# Predictions of a model fitted to DFT for possibly hypothetical materials (not first-principles results)

Crystal & Method & Remark & φBn [eV] \\
\hline
film of P63/mmc Mg(0001) on R-3 CaSnO3(0001) & ML-r²SCAN+rVV10 with HSE06 band edges & this method failed a lab check & 0.12 \\